# Output of a DFT surrogate for possibly hypothetical materials (not simulated directly)

Crystal, Space group, Method, Result
CO5PuTl, "P63/mmc, No. 194", ML-r²SCAN+U and HSE06, ε∞ 3.4
LiBa5GdMg5O12, P-1, ML-r²SCAN, estimated band gap 3.4 eV
AlCoF5, "C2/m, No. 12", ML-r²SCAN+U, CBM effective mass 39 m₀
Cl6Cs2InLa, "P21/c, No. 14", ML-r²SCAN+rVV10, mh 1.4 m₀